These calculated values have been blurred a little, so none is exact

* HfO2 (space group Pca21), Sr on Hf's site next to a vacancy of O: approximate HSE transition level above valence band (-2/-4) 5.13 eV
* zircon-type HfSiO₄, Hᵢ–P_{Si} pair: approximate HSE binding energy (positive if they attract) (Fermi level at mid-gap) -0.35 eV
* sapphire (Al₂O₃), V_{O}–C_{O} pair: approximate HSE (remark: the host may rearrange around C_O–v_O(+8); C_O–v_O(+8) may not be converged; C_O(+6) may not be converged) binding energy (positive if they attract) (C_O(+6) + v_O(+2) → C_O–v_O(+8)) -2.94 eV
* MgO (space group Fm-3m), Pt migration by the interstitial mechanism, rock-salt, charge 0: approximate r²SCAN migration barrier (in all three dimensions) 0.88 eV